# Approximate values from a learned model (not calculations)

Calculations on a Pb/BP(001) stack with ML-r²SCAN yield an interface energy E_int of 1.01 J m⁻².
With ML-r²SCAN, we obtain for a LaC2/Si(001) stack, with Er segregated at the interface an interface energy E_int of -0.10 J m⁻².
Calculations on a Sm/SiGe(110) stack with ML-r²SCAN yield an interface energy E_int of -2.27 J m⁻².
Calculations on ScRu on CdS(000-1) with ML-r²SCAN yield an interface energy E_int of -1.23 J m⁻².